| Compound | Functional | Remark | Hole barrier from the first layer into the second layer [eV] |
|---|---|---|---|
| In0.125Ga0.875As/Cd0.125Mg0.875S interface (substrate: In0.25Ga0.75As(001)) | ML-HSE06 + spin-orbit coupling | this method failed a lab check | 2.26 |
| CdS0.75Te0.25/In0.4375Ga0.5625As interface (substrate: GaAs(001)) | ML-HSE06 + spin-orbit coupling | this method failed a lab check | -0.63 |